Estimates, from a fitted model

# ML-estimated formation energy [eV per atom]
YbH3O3 (P63/m), -2.1
Ir$_{0.3}$Co$_{0.7}$O$_{2}$, -1.0
Sn$_{2}$Tm$_{2}$Ho$_{2}$SeO$_{9}$, -3.1
Cs2KNdCl6, -2.5
Co$_{2}$Sc$_{3}$BaP$_{5}$, -1.2
LiPO$_{4}$, -2.0
RhNi$_{3}$, -0.02
ReKS$_{4}$ (I4$_{1}$/a), -0.66